Compound  Symmetry  Case  Method  Remark  Result
amorphous Al44Zr35Si21 oxide  -  -  ML-r2SCAN with HSE06's shift  a learned potential made the glass; this method failed a lab check  estimated Tauc gap 5.54 eV
Ga2AsP(001) covered by ZrCr2  -  -  ML-r2SCAN with HSE06 band edges  this method failed a lab check  n-type Schottky barrier 0.91 eV
Ta in Rh at 600 K  -  -  ML-r2SCAN  -  free energy of solute segregation to grain boundaries -0.19 eV
Tl2YGaI6  R3  -  ML-r2SCAN+rVV10  -  CBM effective mass 1.17 m₀
Ni2MnGe  Fm-3m  (111) surface  ML-RPBE  -  RPBE Ead(CO) -1.22 eV
C11H11CdTeO5  P-1  -  ML-HSE06  -  estimated band gap 3.76 eV
TiMoGe4  #123  -  ML-r2SCAN  -  ħω_p 3.62 eV
MnRh2Zn3  #123  -  ML-r2SCAN  -  bulk modulus B0 154 GPa
Sr2AcNbO6  P21/c  O vacancy, in the growth that favours it most  ML-r2SCAN with HSE06 band edges  further charges may be stable  E_form (EF at midgap) -1.23 eV
Li8Mg3Sc3Zn2  #15  -  ML-r2SCAN  -  bulk modulus B0 31.5 GPa
CaNi4SbP2  P4/mmm  (102) surface  ML-r2SCAN  -  workfunction 4.10 eV
Ge(111) covered by RhIn  -  -  ML-r2SCAN  -  interfacial energy 0.48 J m⁻²
MgBe8FeCo6  #57  -  ML-r2SCAN  -  estimated band gap 0.00 eV
β-(AlxGa1−x)2O3 (x = 0.625)/β-Al0.5In0.25Ga1.25O3, pseudomorphic on β-Ga2O3(−201)  -  -  an ML model of a dielectric-dependent hybrid with spin–orbit coupling  this method failed a lab check  valence band offset ΔEv (positive if lower in β-Al0.5In0.25Ga1.25O3) -0.42 eV
Gd2CoSn4  #38  -  ML-r2SCAN  -  G 37.9 GPa
Si20H22P2O10S2Zn  #12  -  ML-r2SCAN+rVV10  -  CBM effective mass 2.17 m₀